Estimates for ideal, clean interfaces

[estimated r2SCAN+rVV10] cubic ZrRu(110)/orthorhombic BiInO₃(100) (remark: this method failed a lab check: work of separation): work of separation per unit area = 3.17 J/m2
[estimated r2SCAN+rVV10] hexagonal MgB₂(101̄1)/cubic HfRu(100): work of separation per unit area = 4.01 J/m2